Surrogate-model predictions

[ML-estimated r²SCAN+rVV10] rhombohedral HgIn (011̄2) on a ferroelectric orthorhombic HfO₂ (210) substrate (remark: this method failed a lab check: work of separation): work of separation = 0.9 J/m²
[ML-estimated r²SCAN+rVV10] orthorhombic perovskite NaMgF₃ (101) on a cubic Cu₃NbS₄ (100) substrate: work of separation = 0.7 J/m²
[ML-estimated r²SCAN+rVV10] orthorhombic K₂PtS₂ (011) on an orthorhombic AlInN₂ (010) [wurtzite (10-10)] substrate: work of separation = 0.7 J/m²
[ML-estimated r²SCAN+rVV10] hexagonal CaAgAs (101̄0) on a tetragonal BaS₃ (100) substrate: work of separation = 1.5 J/m²
[ML-estimated r²SCAN+rVV10] cubic ZrIr₃ (111) on a hexagonal WC (101̄0) substrate: work of separation = 4.9 J/m²
[ML-estimated r²SCAN+rVV10] body-centered cubic Ra (110) on a cubic YB₁₂ (110) substrate: work of separation = 2.4 J/m²
[ML-estimated r²SCAN+rVV10] tetragonal NbAs (101) on a hexagonal AlB₂ (101̄1) substrate: work of separation = 1.9 J/m²
[ML-estimated r²SCAN+rVV10] monoclinic Pt₅Se₄ (001) on a tetragonal InGaSb₂ (112) [zincblende (110)] substrate (remark: this method failed a lab check: work of separation): work of separation = 1 J/m²